Compound	Symmetry	Functional	Electrical resistivity at 300 K [micro-ohm cm]
AuMgPtAl	F4̄3m, cubic	ML-DFT-r2SCAN	9
ScGaGe₂	Cmcm, orthorhombic	ML-DFT-r2SCAN	25